* β-Al0.25In0.5Ga1.25O3/β-AlxIn1−xGaO3 (x = 0.5) heterojunction on β-Ga2O3(−201): an ML model of a dielectric-dependent hybrid+SOC (remark: this method failed a lab check) conduction band discontinuity ΔEc (positive if higher in β-Al0.5In0.5GaO3) 0.14 eV
* CdS/In0.125Ga0.875As0.3125Sb0.6875 heterojunction on In0.8125Al0.1875P(001): ML-HSE06+SOC (remark: this method failed a lab check) conduction band discontinuity ΔEc (positive if higher in In0.125Ga0.875As0.3125Sb0.6875) 0.53 eV
* La3TaO4Se3 [Pna2_1]: ML-r²SCAN hole effective mass 1.56 m0
* BaPt2Al2 [Immm]: ML-r²SCAN predicted E_gap 0.00 eV
* crystalline MoMgC2 on amorphous ZrO2 with 4.5 O/nm² between them: ML-r²SCAN (remark: a learned potential made the glass; this method failed a lab check) EWF 3.79 eV
* 1L Bi2Te3 contacted by NiTe2: ML-r2SCAN+rVV10 energy per unit area to separate the interface into unrelaxed slabs 0.29 J/m^2
* Ge2TeSe [P2/c]: ML-r2SCAN and r2SCAN+rVV10 static dielectric constant 111
* non-crystalline Si0.63Ba0.26Nb0.11Ox: ML-r²SCAN (remark: a learned potential made the glass) static k value 8.3
* β-Ga2O3/β-AlGaO3 heterojunction on β-Al0.25In0.25Ga1.5O3(001): an ML model of a dielectric-dependent hybrid+SOC (remark: this method failed a lab check) conduction band discontinuity ΔEc (positive if higher in β-AlGaO3) 0.87 eV
* Mn4AlB5 [Cmcm], (010) surface: ML-RPBE Ead of H using RPBE -0.28 eV
* InxGa1−xAs (x = 0.4375)/InP heterojunction on GaSb(001): ML-HSE06+SOC (remark: this method failed a lab check) valence band discontinuity ΔEv (positive if higher in In0.4375Ga0.5625As) 0.42 eV
* ZnInFeTe4 [I-4]: an ML model of an optimally tuned hybrid with spin-orbit coupling predicted E_gap 1.28 eV
* KTaxSb1−xO3 (x = 0.25)/KTaxSb1−xO3 (x = 0.75) heterojunction on LaInO3(001): an ML model of a dielectric-dependent hybrid+SOC (remark: this method failed a lab check) valence band discontinuity ΔEv (positive if higher in KTa0.25Sb0.75O3) -0.03 eV
* hexagonal GaN (10-10) with a tetragonal Hf2Si (211) overlayer: ML-r2SCAN+rVV10 with HSE06 band edges (remark: this method failed a lab check) ΦBn 0.84 eV
* Ac2MgTiTe6 [P2_1/c]: ML-r2SCAN+rVV10 rigidity modulus 23.3 GPa
* CaPtO3 [P6_3cm]: ML-HSE predicted E_gap 3.54 eV